Surrogate-model predictions

{"compound": "Fm-3m Rh2P(110) on P-3m1 La2O3(01-11)", "method": "ML-predicted r2SCAN+rVV10", "remark": "this method failed a lab check: work of separation", "W_sep [J/m^2]": 1.02}
{"compound": "YNi2 (100) covered by TiIr3 (100)", "method": "ML-predicted r2SCAN+rVV10", "W_sep [J/m^2]": 4.3}
{"compound": "V3S (100) covered by In (001)", "method": "ML-predicted r2SCAN+rVV10", "W_sep [J/m^2]": 2.23}
{"compound": "LiTl (110) covered by hexagonal YSi2 (11-20)", "method": "ML-predicted r2SCAN+rVV10", "W_sep [J/m^2]": 1.06}
{"compound": "Pd (111) coating on rock salt-structured TaN (110)", "method": "ML-predicted r2SCAN+rVV10", "remark": "this method has passed no lab check, and failed one on pairs that react", "W_sep [J/m^2]": 4.37}
{"compound": "BaSnO3 (110) covered by K2Te (111)", "method": "ML-predicted r2SCAN+rVV10", "W_sep [J/m^2]": 0.4}
{"compound": "Al3Sc(111) on Re-ended ReB2(0001) (rhenium diboride structure)", "method": "ML-predicted r2SCAN+rVV10", "remark": "this method has passed no lab check, and failed one on pairs that react", "W_sep [J/m^2]": 4.24}
{"compound": "CuAl (11-2) covered by PdAs2 (110)", "method": "ML-predicted r2SCAN+rVV10", "W_sep [J/m^2]": 1.99}
{"compound": "Co2B (101) covered by FeAl6 (111)", "method": "ML-predicted r2SCAN+rVV10", "W_sep [J/m^2]": 4.09}
{"compound": "Pt2Ge (10-10) covered by Ta3Al2C (100)", "method": "ML-predicted r2SCAN+rVV10", "W_sep [J/m^2]": 4.68}
{"compound": "NdGa2 (10-12) covered by FeAl3Si2 (001)", "method": "ML-predicted r2SCAN+rVV10", "W_sep [J/m^2]": 2.69}
{"compound": "AlWO4 (20-1) covered by TlI (010)", "method": "ML-predicted r2SCAN+rVV10", "W_sep [J/m^2]": 0.31}
{"compound": "Mo3Ga (111) covered by PaN (100)", "method": "ML-predicted r2SCAN+rVV10", "W_sep [J/m^2]": 3.56}
{"compound": "Be (0001) covered by W2B (211)", "method": "ML-predicted r2SCAN+rVV10", "W_sep [J/m^2]": 4.28}
{"compound": "PaN (100) covered by PtGe2 (110)", "method": "ML-predicted r2SCAN+rVV10", "W_sep [J/m^2]": 2.04}
{"compound": "K2Te (111) covered by ScSb (100)", "method": "ML-predicted r2SCAN+rVV10", "remark": "this method failed a lab check: work of separation", "W_sep [J/m^2]": 0.26}
{"compound": "I41/amd Sn(110) on R-3m SrCN2(11-20)", "method": "ML-predicted r2SCAN+rVV10", "remark": "this method failed a lab check: work of separation", "W_sep [J/m^2]": 0.52}
{"compound": "Im-3m Mo(111) on Pm-3m NdHg(110)", "method": "ML-predicted r2SCAN+rVV10", "W_sep [J/m^2]": 3}
{"compound": "InBr (110) covered by ZnSiAs2 (110)", "method": "ML-predicted r2SCAN+rVV10", "W_sep [J/m^2]": 0.49}
{"compound": "RuTe2 (111) covered by Pd13Te3 (111)", "method": "ML-predicted r2SCAN+rVV10", "remark": "this method failed a lab check: work of separation", "W_sep [J/m^2]": 2.55}
{"compound": "Nb21S8 (100) covered by TiSe (10-10)", "method": "ML-predicted r2SCAN+rVV10", "W_sep [J/m^2]": 1.94}
{"compound": "YPd3 (111) covered by Ti2GaC (0001)", "method": "ML-predicted r2SCAN+rVV10", "W_sep [J/m^2]": 3.76}
{"compound": "Cu3Al (100) covered by ZrB12 (111)", "method": "ML-predicted r2SCAN+rVV10", "W_sep [J/m^2]": 3.87}
{"compound": "RaF2 (111) covered by NdZn (111)", "method": "ML-predicted r2SCAN+rVV10", "remark": "this method failed a lab check: work of separation", "W_sep [J/m^2]": 0.87}